Estimates, from a fitted model

ML-estimated fusion temperature [kelvin]
Al-K compound Al0.27K3.73: 360
Cs3I9In2: 709